## Cu2MnGeTe3S (Cm), neutral Te vacancy
ML-r2SCAN+rVV10 results
ΔM_tot per vacancy: 0.000 μ_B